Within ML-r2SCAN+rVV10 and r2SCAN, AsLi2PSe4 [No. 1] is found to have an electron polaron binding of 24 meV. Within ML-r2SCAN, TmNiSb [F-43m] is found to have an electron polaron binding of 6 meV. Br3OSb [No. 2] was studied in ML-r2SCAN+rVV10 and r2SCAN, where its electron polaron binding equals 49 meV. Ba2MgO3 [P-3m1] was studied in ML-r2SCAN, where its electron polaron binding equals 168 meV. BiLaO3 [No. 62] was studied in ML-r2SCAN, where its electron polaron binding equals 163 meV. Ba3Ca2Mn4N6 [No. 46] was studied in ML-r2SCAN, where its electron polaron binding equals 57 meV. Within ML-r2SCAN+rVV10 and r2SCAN, S3Sc2 [No. 12] is found to have an electron polaron binding of 58 meV. Within ML-r2SCAN, Hf2TiGeO8 [I-42m] is found to have an electron polaron binding of 342 meV. Within ML-r2SCAN, AlN2Y [No. 166] is found to have an electron polaron binding of 100 meV. SrBr2 [P-62m] was studied in ML-r2SCAN+rVV10 and r2SCAN, where its electron polaron binding equals 68 meV. In3O5P3S10Te3 [No. 8] was studied in ML-r2SCAN, where its electron polaron binding equals 92 meV. Ba10S6Se9Sr5 [No. 164] was studied in ML-r2SCAN+rVV10 and r2SCAN, where its electron polaron binding equals 60 meV. Ca6SnO9 [Pnma] was studied in ML-r2SCAN, where its electron polaron binding equals 226 meV. Within ML-r2SCAN, Cu2SiSnP4 [I-42d] is found to have an electron polaron binding of 10 meV. La4S3Se7SnZr [No. 72] was studied in ML-r2SCAN+rVV10 and r2SCAN, where its electron polaron binding equals 38 meV. Within ML-r2SCAN+rVV10 and r2SCAN, GaNaTe2 [No. 139] is found to have an electron polaron binding of 16 meV.